Surrogate-model predictions

HfZrO4 (Pc), Ta occupying one Zr site next to Fe on the Zr sublattice, an ordered alloy
functional: estimated HSE06
binding energy of the -4 complex: -0.11 eV

beta-Si3N4 (P63/m), Hf-on-Si substitution with an empty N lattice site as its nearest neighbour
functional: estimated HSE06
remark: shallow levels aren't counted
transition level above valence band (+3/+1): 0.44 eV

bixbyite In2O3 (Ia-3), Sc_In substitutional defect adjacent to one F atom in an interstitial position
functional: ML-estimated HSE06
remark: shallow levels aren't counted
thermodynamic charge transition level (+1/0) from the valence band: 0.49 eV

monoclinic ZrO2 (P21/c), V_O defect with the Fe interstitial as its nearest neighbour
functional: ML-predicted HSE06
remark: shallow levels aren't counted
+4/+3 thermodynamic level (from VBM): 1.94 eV

β-Ga2O3 (C2/m), V_O-Mn_i complex
functional: ML-HSE06
binding energy (positive if they attract) (between neutral defects): 0.59 eV

BN (F-43m), I occupying one N site and Cl substituting for N side by side
functional: surrogate HSE06
fixed-charge binding energy for Cl_N(+2) + I_N(+2) → Cl_N–I_N(+4): -2.18 eV

α-quartz SiO2, As in interstitial configuration with charge 0
functional: estimated HSE06
energy barrier for diffusion (excluding formation): 0.85 eV

3C-SiC, N_C-Cr_i complex
functional: estimated HSE06
remark: shallow levels aren't counted
+3/+2 level relative to the VBM: 0.33 eV

wurtzite GaN, Mo at a site normally held by Ga and C at an interstitial site on neighbouring sites
functional: ML-estimated HSE06
remark: shallow levels aren't counted
ε(+1/0) − E_V: 2.28 eV

TiO2 (I41/amd), +3 state of interstitial Ta atoms, anatase
functional: estimated HSE06
diffusion barrier: 1.86 eV

bulk 2H-WS2, Y_W-Zr_W pair
functional: ML-HSE06
binding energy (positive if they attract) (Y_W(-1) + Zr_W(-1) → Y_W–Zr_W(-2)): -0.06 eV

α-Al2O3, substitutional Mg on the Al site next to the Ba-on-Al substitution
functional: estimated HSE06
remark: shallow levels aren't counted
ε(+2/+1) above the valence band maximum: 0.2 eV

Ru (P63/mmc), Ca_Ru + V_Ru complex, hcp
functional: ML-r2SCAN
long-range migration barrier: 2.46 eV

fluorite CaF2, In on the Ca sublattice and N on the F sublattice on neighbouring sites
functional: ML-estimated HSE06
binding energy (positive if they attract) (In_Ca(+1) + N_F(0) → In_Ca–N_F(+1)): 0.68 eV

GaP (F-43m), S migration by the interstitial mechanism, zinc-blende, charge 0
functional: ML-HSE06
migration enthalpy: 1.16 eV

polar orthorhombic HfO2, 1NN complex of Sn occupying one Hf site with the Hf monovacancy
functional: estimated HSE06
remark: shallow levels aren't counted
ε(-1/-2) above the valence band maximum: 1.84 eV